Surrogate-model predictions

Task: estimate the estimated HSE06 result for N on O's site next to Ta on Ge's site in alpha-quartz GeO2 in P3121.
Answer: binding energy (positive if they attract) (Fermi level at the host's own trapped hole's level) -1.28 eV

Q: What does surrogate HSE06 give for the W–W complex (WHf–WHf) in monoclinic HfO2?
A: The binding energy (positive if they attract) (W_Hf(0) + W_Hf(0) → W_Hf–W_Hf(0)) is 0.17 eV.

Q: What does surrogate HSE06 give for the Re–Cl complex (ReZr–ClO) in monoclinic ZrO2 in P2_1/c?
A: The binding energy (positive if they attract) (Fermi level at the host's own trapped hole's level) is -1.1 eV.

Task: estimate the estimated HSE06 result for the Ni–Zr complex (Ni_i–Zr_Al) in wurtzite AlN.
Answer: binding energy (positive if they attract) (Zr_Al(+1) + Ni_i(+1) → Zr_Al–Ni_i(+2)) -0.43 eV

Task: estimate the surrogate HSE06 result for the In–C complex (InP–CP) in zinc blende InP.
Answer: binding energy (positive if they attract) (between neutral defects) 1.27 eV

Task: estimate the ML-HSE06 result for the O–Zn complex (O_i–Zn_Si) in α-quartz SiO2 in P3_221.
Answer: binding energy (positive if they attract) (Fermi level at the valence band's top) 1.91 eV

Q: What does ML-estimated HSE06 give for the Li–In complex (LiSn–InSn) in α-SnO in P4/nmm?
A: The binding energy (positive if they attract) (Fermi level at mid-gap) is -0.2 eV.

Q: What does ML-HSE06 give for the P–As complex (PO–AsSc) in cubic Sc2O3 in Ia-3?
A: The binding energy (positive if they attract) (As_Sc(+2) + P_O(+1) → As_Sc–P_O(+3)) is 1.63 eV.

Q: What does ML-predicted HSE06 give for the O–Cl complex (O_i–Cl_i) in diamond cubic Si in Fd-3m?
A: The binding energy (positive if they attract) (Fermi level at the conduction band's bottom) is 0.65 eV.

Q: What does ML-estimated HSE06 give for the H–Se complex (H_i–Se_O) in anatase TiO2?
A: The binding energy (positive if they attract) (Se_O(+6) + H_i(+1) → Se_O–H_i(+7)) is -0.3 eV.

Q: What does estimated HSE06 give for the Al–Al complex (AlSi–AlSi) in β-Si3N4 in P6_3/m?
A: The binding energy (positive if they attract) (Fermi level at mid-gap) is -0.75 eV.

Task: estimate the ML-predicted HSE06 result for the N–Br complex (NO–BrO) in β-Ga2O3.
Answer: binding energy (positive if they attract) (Br_O(+1) + N_O(-1) → Br_O–N_O(0)) 0.6 eV

Task: estimate the surrogate HSE06 result for the Fe–P complex (Fe_i–P_Zr) in HfZrO4 in Pc (long-range-ordered alloy).
Answer: binding energy (positive if they attract) (P_Zr(+1) + Fe_i(+2) → P_Zr–Fe_i(+3)) 0.83 eV

Q: What does estimated HSE06 give for a C dopant on an As site next to a Cu dopant on a B site in cubic boron monoarsenide in F-43m?
A: The binding energy (positive if they attract) (C_As(-1) + Cu_B(0) → C_As–Cu_B(-1)) is 0.66 eV.

Task: estimate the ML-HSE06 result for a pair made of a vanadium interstitial and a Be interstitial in InGaZnO4 in P2/m (long-range-ordered alloy).
Answer: binding energy (positive if they attract) (Be_i(+2) + vanadium_i(0) + e⁻ → Be_i–vanadium_i(+1)) 0.64 eV

Q: What does surrogate HSE06 give for the K–N complex (K_i–N_S) in 2H-MoS2?
A: The binding energy (positive if they attract) (N_S(-1) + K_i(+1) → N_S–K_i(0)) is 0.71 eV.

Q: What does ML-estimated HSE06 give for the Ba–B complex (BaC–BC) in cubic diamond (C)?
A: The binding energy (positive if they attract) (B_C(-1) + Ba_C(+2) → B_C–Ba_C(+1)) is 3.2 eV.

Task: estimate the estimated HSE06 result for the Ga–Na complex (Ga_i–Na_Ga) in hexagonal GaN.
Answer: binding energy (positive if they attract) (Na_Ga(-2) + Ga_i(+3) → Na_Ga–Ga_i(+1)) 4.83 eV

Task: estimate the surrogate HSE06 result for the W–Be complex (WAl–BeAl) in zinc blende AlAs.
Answer: binding energy (positive if they attract) (Be_Al(-1) + W_Al(+2) → Be_Al–W_Al(+1)) 0.67 eV

Task: estimate the ML-HSE06 result for the N–Mo complex (NO–MoZn) in wurtzite ZnO in P6_3mc.
Answer: binding energy (positive if they attract) (Fermi level at the valence band's top) -0.68 eV

Q: What does surrogate HSE06 give for the Sc–F complex (ScAl–FO) in corundum (Al2O3)?
A: The binding energy (positive if they attract) (F_O(+1) + Sc_Al(0) → F_O–Sc_Al(+1)) is 0.18 eV.

Task: estimate the ML-predicted HSE06 result for the Ni–Al complex (Ni_i–Al_B) in h-BN in P6_3/mmc.
Answer: binding energy (positive if they attract) (Al_B(0) + Ni_i(0) → Al_B–Ni_i(0)) 0.9 eV

Task: estimate the ML-estimated HSE06 result for the Li–C complex (Li_i–C_i) in 4H-SiC.
Answer: binding energy (positive if they attract) (C_i(0) + Li_i(+1) → C_i–Li_i(+1)) 1.03 eV

Task: estimate the ML-estimated HSE06 result for the In–Fe complex (InSn–FeSn) in rutile SnO2 in P4_2/mnm.
Answer: binding energy (positive if they attract) (Fermi level at mid-gap) 0.19 eV

Task: estimate the ML-estimated HSE06 result for the Fe–vacancy complex (Fe_i–V_O) in zircon (ZrSiO4).
Answer: binding energy (positive if they attract) (Fermi level at the valence band's top) -1.61 eV

Task: estimate the surrogate HSE06 result for the Nb–Mg complex (NbGa–MgGa) in zinc blende GaAs in F-43m.
Answer: binding energy (positive if they attract) (Mg_Ga(-1) + Nb_Ga(0) → Mg_Ga–Nb_Ga(-1)) 0.05 eV

Q: What does ML-predicted HSE06 give for B on Ga's site next to interstitial Be in zinc-blende GaP in F-43m?
A: The binding energy (positive if they attract) (Fermi level at mid-gap) is 0.44 eV.

Q: What does ML-HSE06 give for the F–vacancy complex (F_i–V_O) in c-In2O3?
A: The binding energy (positive if they attract) (v_O(+2) + F_i(-1) → v_O–F_i(+1)) is 1.51 eV.

Task: estimate the ML-estimated HSE06 result for the Nb–I complex (NbIn–IAs) in CuAu-I ordered InGaAs2 in P-4m2 (long-range-ordered alloy).
Answer: binding energy (positive if they attract) (I_As(+2) + Nb_In(0) + e⁻ → I_As–Nb_In(+1)) 0.34 eV

Task: estimate the ML-predicted HSE06 result for the Sb–Cl complex (SbW–ClSe) in 2H-WSe2.
Answer: binding energy (positive if they attract) (Cl_Se(+1) + Sb_W(-1) → Cl_Se–Sb_W(0)) 0.72 eV

Q: What does ML-HSE06 give for the Zn–Te complex (ZnGe–TeGe) in alpha-Ge?
A: The binding energy (positive if they attract) (Te_Ge(+2) + Zn_Ge(-2) → Te_Ge–Zn_Ge(0)) is 1.45 eV.

Q: What does surrogate HSE06 give for the F–Ta complex (F_i–Ta_Cu) in cuprite Cu2O?
A: The binding energy (positive if they attract) (Ta_Cu(+1) + F_i(-1) → Ta_Cu–F_i(0)) is 0.95 eV.